# Neural-network predictions for known or invented materials (not first-principles results)

[ML-DFT-r2SCAN] (101)-oriented monoclinic Pd2Ir2In surface (space group C2/c): work function = 4.96 eV